Surrogate-model predictions

Ru(0001) on Si-ended Ti3SiC2(0001) (312 MAX structure) by estimated r2SCAN+rVV10 (remark: this method has passed no lab check, and failed one on pairs that react) => work of separation 5.06 J/m²
P4/mmm BaNb4O6(100) on P6/mmm ThIr5(10-10) by estimated r2SCAN+rVV10 => work of separation 3.74 J/m²
B6As(01-12) [R-3m] covered by MoTe2(0001) [P6_3/mmc] by estimated r2SCAN+rVV10 => work of separation 0.48 J/m²
Mn2Au(110) [I4/mmm] covered by TiAl3(112) [I4/mmm] by estimated r2SCAN+rVV10 => work of separation 3.09 J/m²
CrI3(0001) [R-3] covered by RhTe(10-11) [P6_3/mmc] by estimated r2SCAN+rVV10 (remark: this method failed a lab check: work of separation) => work of separation 0.37 J/m²
Fm-3m LaSe(100) on Fm-3m Al(100) by estimated r2SCAN+rVV10 => work of separation 1.32 J/m²
K2O(111) [Fm-3m] covered by Mo(111) [Im-3m] by estimated r2SCAN+rVV10 (remark: this method failed a lab check: work of separation) => work of separation 1.91 J/m²
Ca4As2O(001) [I4/mmm] covered by TcP3(100) [Pnma] by estimated r2SCAN+rVV10 => work of separation 0.87 J/m²